A fitted model's guesses for materials that may not exist.

Q: What does ML-r2SCAN meta-GGA give for a neutral P vacancy in MgBe8C3P2 (space group P1) (P-rich)?
A: The formation energy is 4.02 eV.

Task: estimate the ML-HSE06 with spin–orbit coupling result for Ge₀.₀₃₁₂₅Si₀.₉₆₈₇₅/Si₀.₈₇₅Ge₀.₀₆₂₅Sn₀.₀₆₂₅ grown on Si(001) (remark: this method failed a lab check).
Answer: VBM of Si₀.₉₆₈₇₅Ge₀.₀₃₁₂₅ relative to Si₀.₈₇₅Ge₀.₀₆₂₅Sn₀.₀₆₂₅ -0.30 eV

Q: What does ML-r2SCAN with HSE06 band edges give for a PdGe/diamond(001) Schottky junction (remark: this method failed a lab check)?
A: The Ec − EF at the interface is 4.56 eV.

Task: estimate the ML-r2SCAN+U result for manganous carbonate (MnCO₃) (space group R3̄c).
Answer: conduction-band effective mass 1.59 m0